Learned estimates of DFT results for materials that may not exist:

orthorhombic Ba<sub>2</sub>VCu<sub>4</sub>O<sub>8</sub> [Cmmm] by ML-DFT-r2SCAN -> heat of formation -1.79 eV atom⁻¹
monoclinic Zn<sub>2</sub>Sn<sub>2</sub>As<sub>3</sub>P [C2], Sb on the Sn site, in the growth that favours it most by ML-r²SCAN+rVV10 with HSE06 band edges (remark: further charges may be stable) -> ΔH<sub>f</sub> (E<sub>F</sub> = E<sub>VBM</sub> + E<sub>g</sub>/2) 0.82 eV
Ni<sub>3</sub>Os on top of GaN(0001) by ML-DFT-r2SCAN -> interface energy per unit area 1.87 J/m2
tetragonal Sc<sub>5</sub>Co<sub>4</sub>Pd [P4/mmm] by ML-r²SCAN, from the Fermi surface -> directionally averaged Drude plasma energy 3.80 eV
amorphous Hf41Zr41Mg11Sr7 oxynitride with 6% N by ML-r²SCAN+rVV10 (remark: a learned potential made the glass) -> E<sub>form</sub> -3.49 eV atom⁻¹
59.7SiO<sub>2</sub>·29.8ZnO·10.5Al<sub>2</sub>O<sub>3</sub> glass by ML-r²SCAN+rVV10 (remark: a learned potential made the glass) -> Young's modulus (Y) 75 GPa
BaCa4Au5 [P4/mmm] by ML-DFT-r2SCAN -> heat of formation -0.79 eV atom⁻¹
Dy3MgIn3BPt3 [Cmmm], (010) surface by ML-DFT-r2SCAN -> E<sub>vac</sub> − E<sub>F</sub> 3.60 eV